Estimates from a network trained on simulations for materials that may not exist (not calculations)

interface between TiW and amorphous SiO2; ML-r²SCAN (remark: a learned potential made the glass; this method failed a lab check); metal gate effective work function: 3.79 eV
interface between crystalline ReTi and amorphous ZrO2, with 7 O/nm² at the interface; ML-r²SCAN (remark: a learned potential made the glass; this method failed a lab check); metal gate effective work function: 3.95 eV
In3Tc on amorphous Al2O3; ML-r²SCAN (remark: a learned potential made the glass; this method failed a lab check); metal gate effective work function: 3.99 eV
interface between crystalline Zn3MoN4 and amorphous HfO2; ML-r²SCAN (remark: a learned potential made the glass; this method failed a lab check); metal gate effective work function: 4.17 eV
interface between Al3Ni and amorphous HfSiO4; ML-r²SCAN (remark: a learned potential made the glass; this method failed a lab check); metal gate effective work function: 3.93 eV
interface between crystalline WYN2 and amorphous Al2O3; ML-r²SCAN (remark: a learned potential made the glass; this method failed a lab check); metal gate effective work function: 3.88 eV
crystalline NbRe on amorphous HfO2; ML-r²SCAN (remark: a learned potential made the glass; this method failed a lab check); metal gate effective work function: 3.98 eV
interface between Pt3Ru and amorphous ZrO2; ML-r²SCAN (remark: a learned potential made the glass; this method failed a lab check); metal gate effective work function: 4.97 eV
interface between Sr3Mg and amorphous Al2O3; ML-r²SCAN (remark: a learned potential made the glass; this method failed a lab check); metal gate effective work function: 3.26 eV
Ga3Ni on amorphous ZrO2; ML-r²SCAN (remark: a learned potential made the glass; this method failed a lab check); metal gate effective work function: 3.93 eV
interface between Hf3Tl and amorphous Al2O3; ML-r²SCAN (remark: a learned potential made the glass; this method failed a lab check); metal gate effective work function: 3.76 eV
interface between Pd3Sr and amorphous HfO2; ML-r²SCAN (remark: a learned potential made the glass; this method failed a lab check); metal gate effective work function: 4.01 eV
largely disordered CaW on amorphous Al2O3 with 7 O/nm² between them; ML-r²SCAN (remark: a learned potential made the glass; this method failed a lab check); metal gate effective work function: 3.11 eV
Ir3W on amorphous ZrO2; ML-r²SCAN (remark: a learned potential made the glass; this method failed a lab check); metal gate effective work function: 4.62 eV
Sb3Pb on amorphous HfO2; ML-r²SCAN (remark: a learned potential made the glass; this method failed a lab check); metal gate effective work function: 4.42 eV
Bi3V on amorphous Al2O3; ML-r²SCAN (remark: a learned potential made the glass; this method failed a lab check); metal gate effective work function: 4.34 eV
interface between Pt3Lu and amorphous HfO2; ML-r²SCAN (remark: a learned potential made the glass; this method failed a lab check); metal gate effective work function: 4.44 eV
ZrSi on amorphous ZrO2; ML-r²SCAN (remark: a learned potential made the glass; this method failed a lab check); metal gate effective work function: 3.76 eV
crystalline Ta3MoN4 on amorphous ZrO2; ML-r²SCAN (remark: a learned potential made the glass; this method failed a lab check); metal gate effective work function: 4.44 eV
interface between Bi3Lu and amorphous SiO2; ML-r²SCAN (remark: a learned potential made the glass; this method failed a lab check); metal gate effective work function: 3.93 eV
interface between crystalline RuN and amorphous HfSiO4, with 7 O/nm² at the interface; ML-r²SCAN (remark: a learned potential made the glass; this method failed a lab check); metal gate effective work function: 5.98 eV
interface between crystalline Au3Ta and amorphous HfSiO4; ML-r²SCAN (remark: a learned potential made the glass; this method failed a lab check); metal gate effective work function: 4.71 eV
interface between Ga3La and amorphous SiO2; ML-r²SCAN (remark: a learned potential made the glass; this method failed a lab check); metal gate effective work function: 3.29 eV
interface between AgMn and amorphous HfO2; ML-r²SCAN (remark: a learned potential made the glass; this method failed a lab check); metal gate effective work function: 3.94 eV